Values estimated by a neural network (not simulated directly).

ML-r2SCAN+rVV10 run on tetragonal V₁₂Nb₄CN₇ in P-42m, (001) surface plane finished: WF = 3.3 eV